- TlPbBi (space group Cmc21): ML-r²SCAN enthalpy of formation 0.00 eV atom⁻¹